Estimates, from a fitted model

Columns: ML-estimated heat of formation [eV per atom]; ML-estimated atomic volume Ω [Å³ per atom]
Sc₅As₃ is -1.3 19.92
Rb₂MnTiF₁₀ is -3.2 15.49
Mg₀.₁Fe₀.₉CO₃ (R3̄c, rhombohedral) is -1.6 9.85
AgSeS is -0.09 21.9
NiO2 is -0.77 9.76
Ge₃Pd₂ is -0.37 16.74
H6O7SZn (Cc) is -1.3 9.11
Ce₃Si₂ is -0.74 26.6
Ga4Ta is -0.18 17.60
RhOF is -1.3 11.03
ZrRh₂ is -0.68 16.00
Y₅Ni₂ is -0.28 25.8
MnInPt₂ is -0.58 16.17
Na2PtF6 is -2.3 12.99
Ir0.82Co0.18O2 is -0.9 10.59
SrDy₄S₅O₆ is -2.7 17.00
Tl4SnI6 is -0.60 38.9
Mg₇Mn₃ is 0.03 19.18
BaHf(FeO₃)₂ is -2.7 12.36
LaCo₂ is -0.10 16.89
Cs2HfO3 is -2.8 21.3
Nd₂Mn₂O₇ (Fd3̄m, cubic) is -2.9 11.63
CsInF₄ is -2.9 18.09
ZnGe₆O₁₃ (R3̄, rhombohedral) is -1.9 12.31
Mo₃NBi₉ is 0.09 26.0
Sc₂Y₄O₉ is -4.0 13.89
WYb3 is 0.08 29.6
BiTe₂Y is -1.0 32.0
Cs₈Sn₅Br₉Cl₁₅ is -1.6 33.7
SiAsPt (P6̄2c, hexagonal) is -0.51 16.76
BrO₂ is 0.04 16.92
HgSbSe₃ is -0.23 27.2